Machine-learning estimates for possibly hypothetical materials

Al0.5Ga0.5As0.5625Sb0.4375/InP on GaSb(001) | ML-HSE06 + SOC (remark: this method failed a lab check) | CBO (InP relative to Al0.5Ga0.5As0.5625Sb0.4375) -0.45 eV